Estimates for ideal, clean interfaces

Mg(0001) on PtCoO2(01−12) (delafossite structure) by surrogate r2SCAN+rVV10 (remark: this method has passed no lab check, and failed one on pairs that react) => W_sep 2.65 J m⁻²
TiSi2(010) (Cmcm) with a cubic ZrN(100) overlayer by surrogate r2SCAN+rVV10 => W_sep 2.43 J m⁻²
P-AuBr(001) with a B3 AlSb(110) overlayer by surrogate r2SCAN+rVV10 => W_sep 0.37 J m⁻²
rhombohedral GeTe(11-20) with a cubic LaPd3(110) overlayer by surrogate r2SCAN+rVV10 (remark: this method failed a lab check: work of separation) => W_sep 2.41 J m⁻²
rhombohedral Sb(0001) with a trigonal IrGe4(0001) overlayer by surrogate r2SCAN+rVV10 => W_sep 0.9 J m⁻²
CaF2(110)/Ga(010) interface by surrogate r2SCAN+rVV10 (remark: this method failed a lab check: a work of adhesion's change between two substrates) => W_sep 0.38 J m⁻²
hexagonal La(0001) with a cubic Nb3Pt(111) overlayer by surrogate r2SCAN+rVV10 => W_sep 3.23 J m⁻²
tetragonal ScVO4(101) with a hexagonal Zr(0001) overlayer by surrogate r2SCAN+rVV10 (remark: this method failed a lab check: work of separation) => W_sep 2.69 J m⁻²